Estimates, from a fitted model

Each compound, then its ML-estimated static dielectric constant
EuVTaO6 | 27
Cu2ZnGe2O7 | 9
YTiSbO6 | 18
Ca4ErFe3O10 (Cm, monoclinic) | 19
Nb3Ca8Y3Sb2O25 | 22
Rb16Nb2As8O | 11
AgYO2 | 10
Sr2Co0.07Mg0.93Si2O7 | 7.9
BaSn0.24Te0.76O3 | 15
Zr3Ti2(BaS3)5 | 90
BeAlIrO4(OH) (P21/c) | 9
KTeBrO5 | 8
Dy2MnCoO6 | 16
MgAgPO4 | 8
RbHgS | 11
GdZrTaO6 (Pnma, orthorhombic) | 31